# Machine-learning estimates for possibly hypothetical materials (not simulated directly)

an ML model of the study of a defect (r2SCAN, against HSE06's band edges) run on HfZrO4 (P2_1), F on the O site (remark: further charges may be stable) finished: defect formation energy E_f (EF at midgap, most favorable chemical potentials) = -1.46 eV